# A fitted model's guesses for materials that may not exist

[ML-HSE06 with spin–orbit coupling] Hg0.5Mg0.5Se0.75Te0.25/In0.75Ga0.25As on InSb(001) (remark: this method failed a lab check): electron barrier from Hg0.5Mg0.5Se0.75Te0.25 into In0.75Ga0.25As = -0.5 eV
[ML-r2SCAN] hexagonal Zn2Pt8As (space group P63/mmc): free-carrier plasma frequency = 3.7 eV
[ML-r2SCAN] cobalt in molybdenum at 650 K: Gibbs free energy of grain boundary segregation = -1.0 eV
[ML-r²SCAN with HSE06 band edges] Mo3Ga on GaAs(110) (remark: this method failed a lab check): electron Schottky barrier = 0.5 eV
[ML-r2SCAN] Zr0.54Ca0.46O1.54 glass (remark: a learned potential made the glass): low-frequency dielectric constant = 18
[ML-r²SCAN+U+rVV10] triclinic PuZnCuSe3O10 (space group P1): bulk modulus = 52 GPa
[ML-r2SCAN] Sr2Li3CaP3 (space group Pnma): ion-clamped dielectric constant (r²SCAN) = 7.1
[ML-r2SCAN] YAgSnSe4 (space group P4122), (103) surface: γ_surf = 0.4 J/m2
[ML-r2SCAN] monoclinic SnSi23O48 (space group C2/m): static k value = 7
[ML-r2SCAN] tetragonal YAlSi2Pd8W (space group P4): predicted E_g = 0.0 eV
[ML-HSE06 with spin–orbit coupling] Si1−xGex (x = 0.625)–Si1−xGex (x = 0.25) heterointerface, pseudomorphic on Si0.625Ge0.375(001) (remark: this method failed a lab check): hole barrier from Si0.375Ge0.625 into Si0.75Ge0.25 = 0.3 eV
[ML-r²SCAN+U] monoclinic Fe5K17O16 (space group Cm), (010) surface plane: γ_surf = 0.5 J/m2